Estimated by a model fitted to DFT

surrogate HSE06 predicts that the P–Zr complex (P_O–Zr_In) in bixbyite In2O3 (remark: shallow levels aren't counted) has a (+6/+4) charge transition level above the VBM of 1.18 eV.

ML-HSE06 gives a substitutional Ga dopant paired with an interstitial vanadium atom in diamond cubic Si a pairing energy (energy released on pairing) for neutral defects of 1.64 eV.

surrogate HSE06 predicts that diffusion of Al-site Fe via Al vacancies in corundum Al2O3 (q=-4) has a migration barrier of 2.33 eV.

ML-estimated HSE06 predicts that Se hopping between interstitial positions in ordered zinc-blende SiGe (q=+1) has a migration barrier of 1.61 eV.

ML-predicted HSE06 predicts that the O–W complex (O_As–W_Ga) in zinc-blende GaAs has a pairing energy (energy released on pairing) for O_As[−1] + W_Ga[0] → (O_As-W_Ga)[−1] of 1.04 eV.

ML-predicted HSE06 predicts that N on Si's site next to S on N's site in beta-Si3N4 (space group P63/m) has a pairing energy (energy released on pairing) for N_Si[−2] + S_N[+1] → (N_Si-S_N)[−1] of 4.09 eV.

surrogate HSE06 gives the Ni–Re complex (Ni_W–Re_W) in 2H-WSe2 a pairing energy (energy released on pairing) for neutral defects of 0.9 eV.

ML-estimated HSE06 predicts that Hf on Y's site next to interstitial Mn in cubic Y2O3 (space group Ia-3) has a pairing energy (energy released on pairing) for Hf_Y[0] + Mn_i[−1] → (Hf_Y-Mn_i)[−1] of 0.5 eV.